Ra6Y2Al3GaO15 in P21/c was studied in ML-DFT (r2SCAN) (remark: without LO-TO splitting), where its highest zone-center phonon frequency equals 851 cm-1.
Ni3MoO6 in P-3m1 was studied in ML-r2SCAN+U (remark: without LO-TO splitting), where its highest zone-center phonon frequency equals 819 cm-1.
Within ML-DFT (r2SCAN), Zn8In3Ga5O20 in P-1 (remark: without LO-TO splitting) is found to have a highest zone-center phonon frequency of 695 cm-1.
Within ML-DFT (r2SCAN), BiPbSO6 in P42/nnm (remark: without LO-TO splitting) is found to have a highest zone-center phonon frequency of 939 cm-1.
Within ML-r2SCAN+U, orthorhombic LuCrO3 (remark: without LO-TO splitting) is found to have a highest zone-center phonon frequency of 704 cm-1.
FeTh2S5 in C2/c was studied in ML-DFT (r2SCAN) (remark: without LO-TO splitting), where its highest zone-center phonon frequency equals 337 cm-1.
Co2HfGe in Fm-3m was studied in ML-DFT (r2SCAN) (remark: without LO-TO splitting), where its highest zone-center phonon frequency equals 216 cm-1.
Within ML-r2SCAN+U, Y2V2O7 in Fd-3m (remark: without LO-TO splitting) is found to have a highest zone-center phonon frequency of 741 cm-1.
Within ML-DFT (r2SCAN), NiAu3 in Cmmm (remark: without LO-TO splitting) is found to have a highest zone-center phonon frequency of 197 cm-1.
Within ML-DFT (r2SCAN), AgAlCr4Se8 in F-43m (remark: without LO-TO splitting) is found to have a highest zone-center phonon frequency of 333 cm-1.
Within ML-r2SCAN+rVV10, FeS in Immm (remark: without LO-TO splitting) is found to have a highest zone-center phonon frequency of 324 cm-1.
KSm2SnSbS7 in P21/c was studied in ML-DFT (r2SCAN) (remark: without LO-TO splitting), where its highest zone-center phonon frequency equals 350 cm-1.